Estimates from a network trained on simulations for real and hypothetical materials (not simulated directly).

formula & symmetry & theory & result \\
\hline
CeNp₃O₈ & Cmmm, #65 & ML-r²SCAN+U & mean linear thermal expansion at 300 K 8 ppm/K \\
ScC2 & Immm & ML-r²SCAN, quasi-harmonic to first order & mean linear thermal expansion at 300 K by r2SCAN 9 10⁻⁶/K \\
Mg₃Sb₆O₁₁ & P-3m1, #164 & ML-r²SCAN & mean linear thermal expansion at 300 K 7 ppm/K \\
WFeNi₂ & I4/mmm, #139 & ML-r²SCAN, quasi-harmonic to first order & mean linear thermal expansion at 300 K by r2SCAN 9 10⁻⁶/K \\
Ag16AlB15S32 & I-4 & ML-r²SCAN, quasi-harmonic to first order & mean linear thermal expansion at 300 K by r2SCAN 7 10⁻⁶/K \\
TlBaO₃ & I4/mcm, #140 & ML-r²SCAN, quasi-harmonic to first order & mean linear thermal expansion at 300 K by r2SCAN 19 10⁻⁶/K \\
Pd2Zn & P-62m & ML-r²SCAN & mean linear thermal expansion at 300 K 14 ppm/K \\
Cu6AlSn & Pmm2 & ML-r²SCAN & mean linear thermal expansion at 300 K 17 ppm/K \\